Approximate values: calculated results with some random noise added.

Note that the approximate HSE06 E_bind (neutral defects, isolated defects minus complex) for H in an interstitial position next to a C-for-N substitution in BN (F-43m, cubic) is 5.14 eV.
For a vacancy on the O sublattice next to an As-for-Ge substitution in tetragonal GeO2, the E_bind (neutral defects, isolated defects minus complex) at the approximate HSE06 level of theory is about 1.82 eV.
Using approximate r²SCAN+rVV10 with HSE06 band edges, we find that the Ev(bottom layer) - Ev(top layer) for SnS2/ZrNCl bilayer (remark: this method failed a lab check: barrier for holes) is -0.24 eV.
The value we adopt for the approximate HSE06 + spin-orbit coupling Ev(first layer) - Ev(second layer) of Zn0.6875Mg0.3125O/ZnO, pseudomorphic on ZnO(0001) (remark: this method failed a lab check: barrier for holes) is -0.3 eV.
Method: approximate HSE06; property: migration barrier height along [0 1 0]; structure: P diffusing interstitially in ZnGaInO4 (P2/m, monoclinic, ordered crystalline, q = +5) (remark: In r2SCAN a form with the displaced host atom further from the guest, or the host further rearranged, lies up to 0.3 eV below the lowest compact form); value: 2.6 eV.
The Ec(second layer) - Ec(first layer) for InSb/Al0.25In0.75Sb, pseudomorphic on InAs0.3125Sb0.6875(001), according to approximate HSE06 + spin-orbit coupling, is about 0.5 eV.
Checked the approximate r2SCAN segregation energy at the most favorable site for Ni with Ga in solid solution (450 K) and got -0.29 eV.
The approximate HSE06 data give the E_mig within the (0 0 1) plane for Ge diffusing interstitially in SiC (P63mc, hexagonal, 4H, q = 0) as 2.20 eV.
The predicted change in electron Schottky barrier height for a-Ti0.33Si0.67/Si (contact sample 2, dopant: S_Si, plane 1, site 1, NN: 4 Si), using approximate r²SCAN (VASP, relaxed), is about -0.31 eV.
The approximate HSE06 E_bind (neutral defects, isolated defects minus complex) for a vacancy on the W sublattice next to a vacancy on the Se sublattice in 2H-WSe2 is 2.59 eV.
Here the E_bind ((F(O)–N(O))⁺ formed from F(O)⁺ + N(O)⁰, isolated defects minus complex) for a N-for-O substitution next to a F-for-O substitution in wurtzite ZnO (P63mc, hexagonal) is given by approximate PBE0 as -0.13 eV.
Note on Ba on Hf's site next to C on O's site in monoclinic HfO2 (P21/c) (remark: the host may rearrange around Ba_Hf–C_O(+4); Ba_Hf–C_O(+4) may not be converged): metastable transition level (4+/3+) below Ec with approximate HSE06 is 2.05 eV.
Q: What is the approximate HSE06 E(Ge site, bulk Si0.5Ge0.5) − E(main interface site) for carbon occupying Ge or Si lattice sites at the interface of Si0.5Ge0.5 on (110)-oriented silicon (1.19×10¹⁴ per cm²) (remark: the alloy is an ordered stand-in)? A: 0.16 eV.
When C on O's site next to Ga on Hf's site in HfZrO4 (Pc, an ordered alloy) (remark: the host may rearrange around C_O–Ga_Hf(+5); C_O–Ga_Hf(+5) may not be converged) is treated with approximate HSE06, the transition level (5+/3+) above Ev is about 1.8 eV.
The approximate r²SCAN+rVV10 result for the ideal work of separation (W_sep) of P63/mcm Zr5Ge3 (0001) on a R-3m KYS2 (0001) substrate (remark: this method failed a lab check: work of separation) is about 0.9 J/m².
For reference, the approximate r2SCAN interface segregation energy E_seg with respect to bulk Ge for F in an interfacial interstitial site of the Ge-on-Si(110) heterostructure (0.8×10¹⁴ per cm²) is about 0.14 eV.
The energy of the highest-lying transition state in which the impurity atom moves for migration of the Zn(Cu)–V(Cu) pair in Cu (Fm-3m, cubic, fcc), according to approximate r2SCAN, is 0.07 eV.
